| crystal | symmetry | theory | daylight through a 10 nm film [%] |
|---|---|---|---|
| LaAg₅Sb₂ | No. 71 | ML-DFT-r2SCAN | 26.4 |
| Zn6OPt2 | P6/m | ML-DFT-r2SCAN | 30.4 |
| TiLaRuSi | No. 12 | ML-DFT-r2SCAN | 22.4 |
| Hf3Mn2Si2Ag2Ir3 | P4/mmm | ML-DFT-r2SCAN | 22.8 |
| CeTiMnP₂ | No. 31 | ML-DFT-r2SCAN | 28.9 |
| Ni₃Ga₄Si₆ | No. 164 | ML-DFT-r2SCAN | 21.5 |
| ZrMg₁₅In₄ | No. 123 | ML-DFT-r2SCAN | 17.7 |
| Fe₇Co₄Ni₄ | No. 8 | ML-DFT-r2SCAN | 20.2 |
| Rh₃PdBe₃ | No. 107 | ML-DFT-r2SCAN | 24.5 |
| SrPdPtBi2 | P21/m | ML-r²SCAN+rVV10 | 42.7 |
| La₄Al₂Ga₂CuPd | No. 221 | ML-DFT-r2SCAN | 23.2 |
| V6CrNi4B3Au3 | I4/mmm | ML-DFT-r2SCAN | 17.3 |